Estimates, from a fitted model

# ML-estimated thermal conductivity [W/(m K)]; ML-estimated compression modulus [GPa]
InSnS4Au | 1.21, 50.1
K0.95Cs0.05Br | 2.62, 14.9
Cr2Zr2O7 | 4.42, 205
CuGa0.71In0.29Se2 | 3.32, 63
Na2Rb2P2O7 | 1.08, 40.2
AlTmSbP | 3.75, 73
BiTb2I3O12 | 0.96, 67
V4SiTe4 | 1.78, 44.9
ZnSnP0.18As1.82 | 2.84, 63
trigonal V2CuBaK2O8 (P-3m1, trigonal) | 1.55, 53
P4/nmm BaSrBiS3Cl | 0.67, 37.6
LaCl2 | 3.23, 36.0
Ag3As0.21Sb0.79S3 | 0.274, 28.3
Sr2CaSb2 | 1.67, 32.6
ZnSiAs1.8P0.2 | 8.8, 77
BaBr3Rb | 0.74, 17.2